Estimated by a model fitted to DFT

Task: estimate the ML-estimated r²SCAN+rVV10 result for a film of ScB12(110) on tetragonal GeO2(100) (remark: this method failed a lab check: work of separation).
Answer: ideal work of separation (W_sep) 2.91 J/m²

Task: estimate the ML-estimated r²SCAN+rVV10 result for a film of Cr(100) on Ta3B2(110).
Answer: ideal work of separation (W_sep) 4.25 J/m²

Task: estimate the ML-estimated r²SCAN+rVV10 result for P63/mmc Lu(10-10) on I4/mcm Zr2Ni(101).
Answer: ideal work of separation (W_sep) 2.93 J/m²

Task: estimate the ML-estimated r²SCAN+rVV10 result for the Rh(111)/scheelite-type LiYF4(112) interface (remark: this method failed a lab check: a work of adhesion's change between two substrates).
Answer: separation work 0.59 J/m²

Task: estimate the ML-estimated r²SCAN+rVV10 result for a film of YGa2(10-11) on ThNi2(10-10).
Answer: ideal work of separation (W_sep) 3.35 J/m²

Task: estimate the ML-estimated r²SCAN+rVV10 result for a film of Na(110) on CdO(100) (remark: this method failed a lab check: work of separation).
Answer: ideal work of separation (W_sep) 1.02 J/m²

Q: What does ML-estimated r²SCAN+rVV10 give for Pnma Ir2Si(100) on Cmcm ScGe2(001)?
A: The ideal work of separation (W_sep) is 4.33 J/m².

Q: What does ML-estimated r²SCAN+rVV10 give for Fm-3m Fe3Al(100) on I4/mmm Sr2ZnN2(001) (remark: this method failed a lab check: work of separation)?
A: The ideal work of separation (W_sep) is 2.34 J/m².

Q: What does ML-estimated r²SCAN+rVV10 give for a film of AlF3(01-12) on MgTe2(100)?
A: The ideal work of separation (W_sep) is 1 J/m².

Task: estimate the ML-estimated r²SCAN+rVV10 result for the Pd(111)/Ti-ended 211 MAX-type Ti2SnC(0001) interface (remark: this method has passed no lab check, and failed one on pairs that react).
Answer: separation work 5.48 J/m²

Q: What does ML-estimated r²SCAN+rVV10 give for a film of Ni3C(11-23) on HfSi2(001)?
A: The ideal work of separation (W_sep) is 3.91 J/m².

Task: estimate the ML-estimated r²SCAN+rVV10 result for Fd-3m LiGa(100) on Pnnm CaBr2(010) (remark: this method failed a lab check: work of separation).
Answer: ideal work of separation (W_sep) 0.37 J/m²

Task: estimate the ML-estimated r²SCAN+rVV10 result for a film of PrScO3(100) on AlP(110).
Answer: ideal work of separation (W_sep) 1.91 J/m²

Q: What does ML-estimated r²SCAN+rVV10 give for a film of WN(10-10) on GaO2H(100) (remark: this method failed a lab check: work of separation)?
A: The ideal work of separation (W_sep) is 1.21 J/m².

Q: What does ML-estimated r²SCAN+rVV10 give for a film of IrGe(001) on cubic PbTiO3(100) (remark: this method failed a lab check: work of separation)?
A: The ideal work of separation (W_sep) is 1.24 J/m².

Q: What does ML-estimated r²SCAN+rVV10 give for I4/mmm ZrAl3(001) on R-3m CuAlO2(01-12) (remark: this method failed a lab check: work of separation)?
A: The ideal work of separation (W_sep) is 1.72 J/m².

Q: What does ML-estimated r²SCAN+rVV10 give for P63/mmc NiSb(10-11) on F-43m CdSe(100) (remark: this method failed a lab check: work of separation)?
A: The ideal work of separation (W_sep) is 1.19 J/m².

Task: estimate the ML-estimated r²SCAN+rVV10 result for Pbcn V2C(010) on P-6m2 TaN(11-20).
Answer: ideal work of separation (W_sep) 5.22 J/m²

Q: What does ML-estimated r²SCAN+rVV10 give for P-6m2 TaN(11-20) on Pnma YCuS2(001) (remark: this method failed a lab check: work of separation)?
A: The ideal work of separation (W_sep) is 1.38 J/m².

Q: What does ML-estimated r²SCAN+rVV10 give for the Y(0001)/TiO2-ended cubic perovskite-type BaTiO3(001) interface (remark: this method failed a lab check: a work of adhesion's change between two substrates)?
A: The separation work is 3.05 J/m².

Q: What does ML-estimated r²SCAN+rVV10 give for Pca21 PtGeSe(100) on Fmmm Cs2P3(111)?
A: The ideal work of separation (W_sep) is 0.55 J/m².

Q: What does ML-estimated r²SCAN+rVV10 give for a film of Zr5Te4(100) on Rb2S(110) (remark: this method failed a lab check: work of separation)?
A: The ideal work of separation (W_sep) is 0.49 J/m².

Q: What does ML-estimated r²SCAN+rVV10 give for the Zr(0001)/MnP-type NiSi(111) interface (remark: this method has passed no lab check, and failed one on pairs that react)?
A: The separation work is 4.26 J/m².

Q: What does ML-estimated r²SCAN+rVV10 give for Fm-3m Ir(110) on P-3m1 MgCl2(0001) (remark: this method failed a lab check: work of separation)?
A: The ideal work of separation (W_sep) is 0.36 J/m².

Task: estimate the ML-estimated r²SCAN+rVV10 result for Fddd TiGe2(001) on R-3m Al4C3(0001) (remark: this method failed a lab check: work of separation).
Answer: ideal work of separation (W_sep) 1.12 J/m²

Task: estimate the ML-estimated r²SCAN+rVV10 result for P63/mmc Ru(0001) on P4/mmm TiAl(110).
Answer: ideal work of separation (W_sep) 4.71 J/m²

Task: estimate the ML-estimated r²SCAN+rVV10 result for R-3m Y2C(0001) on P-3m1 La2O2Se(01-11) (remark: this method failed a lab check: work of separation).
Answer: ideal work of separation (W_sep) 1.31 J/m²

Q: What does ML-estimated r²SCAN+rVV10 give for a film of AlB2-type YSi2(10-10) on YPt3(100)?
A: The ideal work of separation (W_sep) is 5.31 J/m².

Task: estimate the ML-estimated r²SCAN+rVV10 result for a film of TbAs(100) on Cu2CdSnTe4(001) (remark: this method failed a lab check: work of separation).
Answer: ideal work of separation (W_sep) 0.67 J/m²

Task: estimate the ML-estimated r²SCAN+rVV10 result for a film of YRh2(111) on ErMg(110).
Answer: ideal work of separation (W_sep) 2.97 J/m²

Q: What does ML-estimated r²SCAN+rVV10 give for a film of MgPd(100) on MgF2(110) (remark: this method failed a lab check: work of separation)?
A: The ideal work of separation (W_sep) is 0.89 J/m².

Task: estimate the ML-estimated r²SCAN+rVV10 result for Fm-3m ErAs(100) on Pnnm Pd2B(010).
Answer: ideal work of separation (W_sep) 1.78 J/m²